Crystal, Symmetry, Case, Theory, Remark, Transition level above valence band (0/-1) [eV]
MgAgAsO₄, I4̄, carbon on the arsenic site (CAs), ML-HSE06 hybrid DFT, further charges may be stable, 1.4